Surrogate-model predictions

ML-r²SCAN gives In_i diffusion in SiC in F-43m, cubic (3C, q=+1) a migration barrier of 1.73 eV.
ML-HSE06 gives Be_i diffusion in AlAs (q=+2) a migration barrier of 0.71 eV.
estimated r²SCAN gives Si migration by the vacancy mechanism in HfO2 in P21/c (monoclinic, on O's site, paired with a vacancy of O, charge 0) a migration barrier of 2.85 eV.
estimated r²SCAN gives Mo_i diffusion in Al2O3 in R-3c, rhombohedral (corundum, q=0) a migration barrier of 2.65 eV.
ML-estimated r²SCAN predicts that N migration by the interstitial mechanism in Ga2O3 in C2/m (β-phase, charge -1) has a migration barrier of 1.55 eV.
ML-estimated r²SCAN predicts that Au_i diffusion in CdTe (q=-1) has a migration barrier of 0.75 eV.
ML-r²SCAN gives Co_i diffusion in ZnS in F-43m, cubic (zinc-blende, q=+1) a migration barrier of 0.57 eV.